formula & space group & case & functional & remark & result \\
\hline
Mg3ZnTe4S12 & No. 194 & - & ML-DFT (r2SCAN) & - & clamped-ion dielectric permittivity ε(∞) 8.5 \\
Ba3ZnPtO6 & No. 167 & v_O center & ML-DD-RSH-CAM & further charges may be stable & (+1/0) donor level above the valence band 2.13 eV \\
Rh6AgZn & C2/m & - & ML-DFT (r2SCAN) & - & estimated VBM–CBM gap 0.00 eV \\
alumotantite (AlTaO4) & - & (1 0 1) facet & ML-DFT (r2SCAN) & - & surface energy γ 1.40 J m⁻² \\